Estimated by a model fitted to DFT

ML-predicted r²SCAN+rVV10 predicts that Pm$\bar{3}$m YPt$_{3}$(100) on I4mm BaSrTi$_{2}$O$_{6}$(110) [perovskite (100)] (remark: this method failed a lab check: work of separation) has a work of separation (WoS) of 2.9 J/m².
ML-predicted r²SCAN+rVV10 gives P6$_{3}$/mcm Zr$_{5}$Al$_{3}$C(10$\bar{1}$0) on P$\bar{3}$1m CdAs$_{2}$O$_{6}$(10$\bar{1}$0) (remark: this method failed a lab check: work of separation) a work of separation (WoS) of 4.4 J/m².
ML-predicted r²SCAN+rVV10 predicts that P4/mcc TaTe$_{4}$(100) on P6$_{3}$/mmc AuSn(10$\bar{1}$1) has a work of separation (WoS) of 0.8 J/m².
ML-predicted r²SCAN+rVV10 predicts that Fm$\bar{3}$m Yb(100) on Fm$\bar{3}$m RbF(100) (remark: this method failed a lab check: work of separation) has a work of separation (WoS) of 0.6 J/m².
ML-predicted r²SCAN+rVV10 gives R$\bar{3}$m Pt$_{3}$Te$_{4}$(0001) on Fm$\bar{3}$m Na$_{2}$O(111) (remark: this method failed a lab check: work of separation) a work of separation (WoS) of 0.5 J/m².
ML-predicted r²SCAN+rVV10 predicts that P63/mmc PtSb(10-10) on Im-3m Ta(110) has a work of separation (WoS) of 3.2 J/m².
ML-predicted r²SCAN+rVV10 gives P63/mmc NiSb(10-10) on P63/mmc WB2(0001) a work of separation (WoS) of 3 J/m².
ML-predicted r²SCAN+rVV10 predicts that Pm$\bar{3}$m FeNi$_{3}$(110) on R$\bar{3}$m Ge$_{4}$As$_{2}$Te$_{7}$(0001) (remark: this method failed a lab check: work of separation) has a work of separation (WoS) of 1.9 J/m².